A fitted model's guesses for materials that may not exist

With ML-r2SCAN + spin-orbit coupling, we obtain for Cs3InCl6 (cesium indium chloride) (#14) a valence spin splitting coefficient α of 0.0000 eV Å.

With ML-r²SCAN, we obtain for CaMn5Se6 (calcium manganese selenide) (#12) a distance to the next valence band of its spin of 0.009 eV.

With ML-r²SCAN, we obtain for Ir4SiP (#123) a reflectance (dip in reflectance) of 35.3 %.

Calculations on K2Cu3Pt5O14 (potassium copper platinum oxide) (#143) with ML-r²SCAN yield an elastic constant (C12) of 87 GPa.